Estimates, from a fitted model

# ML-estimated high-frequency dielectric constant; ML-estimated static dielectric constant
FeV$_{2}$ScCa$_{3}$O$_{11}$ = 4.05, 14.1
Nb$_{2}$SrPb$_{3}$O$_{9}$ = 5.5, 86
La$_{2}$ZnTe$_{4}$ = 9.3, 17.2
Ba$_{2}$H$_{3}$AsO$_{6}$ = 2.86, 9.5
Sr0.2Ca1.8Fe7O11 = 5.9, 22.3
Sn$_{0.8463}$Hf$_{0.1493}$Se = 16.6, 54
Y(VO3)3 (P21/c) = 4.00, 10.9
V$_{6}$Ca$_{2}$O$_{17}$ = 4.21, 11.8
Cs$_{4}$SeO = 3.77, 9.0
LiKIBr = 2.87, 7.1
InCd$_{9}$P$_{7}$ = 12.7, 20.9
Tb2FeCoO6 = 5.3, 20.4
Y0.08Hf0.92O1.9 = 4.40, 22.7
Re$_{2}$ZnRbCs$_{2}$F$_{19}$ = 2.19, 5.1
ZnHoO$_{3}$ = 3.87, 15.6
InRbO$_{2}$ = 3.66, 11.1
Pb$_{3}$NaCl$_{13}$ = 3.66, 10.4
YK$_{6}$Ge$_{3}$F$_{21}$ = 1.93, 6.6
Ag$_{3}$LaF$_{6}$ = 2.70, 10.6
Ho$_{0.31}$Dy$_{0.69}$FeO$_{3}$ = 5.2, 25.9
NiGeF6 = 2.11, 4.90
Zn$_{3}$P$_{4}$O$_{13}$ = 2.78, 8.0
In2CoPd3S7 = 10.1, 14.8
TeS3 = 7.6, 11.7